Machine-learning estimates, not calculations

With estimated r²SCAN+rVV10, we obtain for P6/mmm CoSn(10-10) on Fm-3m VN(100) a work of interfacial separation of 1.83 J/m^2. With estimated r²SCAN+rVV10, we obtain for tetragonal MgSiAs2(100) grown on orthorhombic CaH2(001) a work of interfacial separation of 1.51 J/m^2. With estimated r²SCAN+rVV10, we obtain for cubic Ni(110) grown on hexagonal ThNi2(0001) a work of interfacial separation of 4.94 J/m^2. Calculations on P4/mmm FePt(100) on I-42d SiO2(001) with estimated r²SCAN+rVV10 (remark: this method failed a lab check: work of separation) yield a work of interfacial separation of 2.04 J/m^2. With estimated r²SCAN+rVV10, we obtain for W(110) (Im-3m) grown on orthorhombic YScO3(100) (remark: this method failed a lab check: work of separation) a work of interfacial separation of 2.04 J/m^2. Calculations on rhombohedral SrZrN2(10-14) grown on rhombohedral RbTmS2(10-14) with estimated r²SCAN+rVV10 yield a work of interfacial separation of 0.88 J/m^2. Calculations on R32 Ni3Se2(10-11) on Pm-3m CuAu3(111) with estimated r²SCAN+rVV10 yield a work of interfacial separation of 1.31 J/m^2. Calculations on tetragonal Cu2CdSiTe4(001) grown on cubic BaO(100) with estimated r²SCAN+rVV10 yield a work of interfacial separation of 0.6 J/m^2. With estimated r²SCAN+rVV10, we obtain for cubic SrMg(111) grown on hexagonal Pt2B(0001) a work of interfacial separation of 3.2 J/m^2. Calculations on cubic V3Si(100) grown on cubic SiC2N4(100) with estimated r²SCAN+rVV10 (remark: this method failed a lab check: work of separation) yield a work of interfacial separation of 2.34 J/m^2. Calculations on Ru(0001) on CaMoO4(112) (scheelite structure) with estimated r²SCAN+rVV10 (remark: this method failed a lab check: a work of adhesion's change between two substrates) yield a work of separation (WoS) of 1.03 J/m^2. With estimated r²SCAN+rVV10, we obtain for cubic FeRh(100) grown on orthorhombic TiB(001) a work of interfacial separation of 6.06 J/m^2. With estimated r²SCAN+rVV10, we obtain for Pb(111) in contact with ZrO2(001) (baddeleyite structure) (remark: this method failed a lab check: a work of adhesion's change between two substrates) a work of separation (WoS) of 0.47 J/m^2. Calculations on orthorhombic Bi2Al4O9(100) grown on orthorhombic Bi2TeO5(100) with estimated r²SCAN+rVV10 yield a work of interfacial separation of 0.2 J/m^2. Calculations on Fd-3m LaPt2(110) on Fm-3m Al(100) with estimated r²SCAN+rVV10 yield a work of interfacial separation of 2.98 J/m^2. With estimated r²SCAN+rVV10, we obtain for cubic Al(100) grown on hexagonal Ru7B3(10-10) a work of interfacial separation of 4.45 J/m^2. Calculations on cubic MgS(100) grown on rhombohedral CuAlO2(01-12) with estimated r²SCAN+rVV10 yield a work of interfacial separation of 0.56 J/m^2. Calculations on rhombohedral MoS2(0001) grown on tetragonal AgAlS2(110) with estimated r²SCAN+rVV10 yield a work of interfacial separation of 0.24 J/m^2. With estimated r²SCAN+rVV10, we obtain for Fm-3m TbAs(100) on Fdd2 Sr3P4(100) (remark: this method failed a lab check: work of separation) a work of interfacial separation of 0.94 J/m^2. With estimated r²SCAN+rVV10, we obtain for tetragonal SnO(001) grown on cubic ZnGa2O4(100) a work of interfacial separation of 0.81 J/m^2. Calculations on hexagonal Tc(10-10) grown on orthorhombic ScGe(111) with estimated r²SCAN+rVV10 yield a work of interfacial separation of 3.37 J/m^2. Calculations on CoAl(110) in contact with N-terminated Ti3AlN(111) (antiperovskite type) with estimated r²SCAN+rVV10 (remark: this method has passed no lab check, and failed one on pairs that react) yield a work of separation (WoS) of 3.22 J/m^2. With estimated r²SCAN+rVV10, we obtain for P63/mmc Mg(10-11) on Pm-3m VTc(110) a work of interfacial separation of 2.77 J/m^2. With estimated r²SCAN+rVV10, we obtain for Fddd TiGe2(010) on Fd-3m MgCu2(111) a work of interfacial separation of 2.9 J/m^2.